Output of a DFT surrogate for real and hypothetical materials (not calculations)

We ran ML-r2SCAN+rVV10 with HSE06 band edges on 1L antimonene on a Re (0001) electrode (remark: this method failed a lab check) and found that its Schottky barrier height for electrons is 0.76 eV.
We ran ML-r2SCAN+rVV10 on HfTiS6 [Pm] and found that its m$_h$* is 0.83 m_e.
When the H interstitial in Mg1 O27 Sb2 V9 [R3, no. 146] is calculated with ML-hybrid DFT (HSE06) (remark: further charges may be stable), the (+/0) charge transition level above the VBM is 1.17 eV.
We ran ML-GW (G0W0@r2SCAN) on Tb3YO6 [R-3] (remark: 4f levels left out) and found that its estimated bandgap is 6.38 eV.
When (B$_2$O$_3$)$_{0.51}$(La$_2$O$_3$)$_{0.42}$(Al$_2$O$_3$)$_{0.07}$ glass is calculated with ML-r2SCAN+rVV10 (remark: a learned potential made the glass), the E is 71 GPa.
When a (010) slab of Cu16 O15 [Pmmm, no. 47] is calculated with an ML model of the study of adsorption in HSE06 (starting from r2SCAN's structures), the H$_2$O adsorption energy (HSE06) is -0.79 eV.
We ran ML-DFT-PBEsol on a (113) slab of La1 Li1 Pd4 Zn3 [P4/mmm, no. 123] and found that its E$_{vac}$ − E$_F$ is 3.74 eV.
We ran ML-DFT (r2SCAN) on a neutral missing Al atom in Al7 Ir4 La3 [C2/m, no. 12] (in the aluminum-rich limit) and found that its ΔE$_f$ is 1.77 eV.
When Pb3S4 [C2] is calculated with ML-r2SCAN+rVV10, the estimated bandgap is 0.92 eV.
When the InGaAs (In content 43.75%)–InPSb (Sb content 50%) heterointerface, pseudomorphic on InP(110) is calculated with ML-HSE06 + SOC (remark: this method failed a lab check), the valence band offset ΔE$_v$ (positive if lower in InP$_{0.5}$Sb$_{0.5}$) is -0.52 eV.
When Cl2 In2 O5 Sr3 [I4/mmm, no. 139] is calculated with ML-r2SCAN+U+rVV10 and HSE06, the static relative permittivity is 22.8.
When a (10$\bar{1}$) slab of ordered AgInGe$_{0.5}$Si$_{0.5}$S$_4$ [C2, no. 5] is calculated with an ML model of the study of adsorption in HSE06 (starting from r2SCAN's structures), the CO adsorption energy (HSE06) is -0.36 eV.
We ran ML-r2SCAN, quasi-harmonic to first order on Mo3C [Pmmn] and found that its mean linear thermal expansion coefficient at room temperature from r2SCAN is 5.5 ×10⁻⁶ K⁻¹.
When Co3 Sb4 Ta3 [I$\bar{4}$3d, no. 220] is calculated with ML-DFT (r2SCAN), the isotopically pure average lattice thermal conductivity at room temperature (r2SCAN, BTE) is 4.1 W/m·K.
We ran ML-r2SCAN+D3 on Ga$_{10}$Sb$_{20}$Te$_{44}$S$_{26}$ glass (remark: a learned potential made the glass) and found that its energy of formation is -0.18 eV per atom.
We ran ML-r2SCAN with HSE06's shift on Ge$_{37}$As$_{21}$Se$_{42}$ glass (remark: a learned potential made the glass; this method failed a lab check) and found that its estimated Tauc gap is 0.96 eV.